Surrogate-model predictions

{"formula": "4H-CSi", "case": "migration of the Ru_Si–V_Si pair, singly positive", "xc": "ML-predicted DFT-HSE06", "migration barrier [eV]": 5.65}